Neural-network predictions.

With ML-DFT-r2SCAN, we obtain for Co3Pt13 [P31m] a daylight through a 10 nm film of 17.5 %. Calculations on Ni2Ir3Bi2 [P-1] with ML-DFT-r2SCAN yield a hydrostatic bulk modulus of 101 GPa. Calculations on ZnSbO(PO4) [C2/c] with ML-r2SCAN+U yield a mean phonon frequency of 421 cm-1. With ML-r2SCAN+rVV10, we obtain for Ba2Ag4SnCd3 [P-4m2] a reflectance (450 nm) of 61.3 %.